Estimates, from a fitted model

Columns: ML-estimated volume per atom [Å³ per atom]; ML-estimated formation enthalpy [eV atom⁻¹]
PuS2O6, 14.54 -2.13
Np2Ge4Tc3, 17.63 -0.48
ThFe6Sn6, 17.65 -0.16
Pu-V compound Pu3V, 21.8 -0.10
H2LiNpO7Se, 12.34 -1.80
NaNpCa5O12F, 13.79 -2.63
K3ThC4N4O2, 18.65 -0.96
Pu4B4Cl5, 19.13 -1.59